Crystal & Space group & Method & Shear modulus G [GPa] \\
\hline
Na2HfTe3 & C2/m & ML-r²SCAN & 19.3 \\
tetragonal Ag$_{2}$AlGeHf$_{2}$Pd$_{2}$ & #115 & ML-r²SCAN & 29.7 \\
rhombohedral RhZnZr$_{6}$ & #148 & ML-r²SCAN & 34.0 \\
Zr3Nb3Ga2Se4S6 & Cmmm & ML-r²SCAN & 28.9 \\
monoclinic Se$_{4}$TaTi & #10 & ML-r²SCAN & 22.7 \\
monoclinic CFeHoMnP & #12 & ML-r²SCAN & 84 \\
tetragonal BaCa$_{2}$Mg & #99 & ML-r²SCAN & 9.5 \\
monoclinic Gd$_{4}$Ge$_{4}$O$_{14}$Pd & #14 & ML-r2SCAN+rVV10 & 52 \\
triclinic B$_{4}$BiO$_{12}$Sc$_{2}$Y & #2 & ML-r²SCAN & 63 \\
orthorhombic Cu$_{3}$MgZr & #63 & ML-r²SCAN & 38.5 \\
monoclinic As$_{4}$CrMo & #8 & ML-r²SCAN & 82 \\
tetragonal ILi & #139 & ML-r2SCAN+D4 & 11.8 \\